rhombohedral Cl6 Cs4 Sr1 [R-3c, no. 167] by ML-r2SCAN+rVV10 shifted to the HSE06 gap => photon energy at which the direct absorption coefficient reaches 1 μm⁻¹ 6.51 eV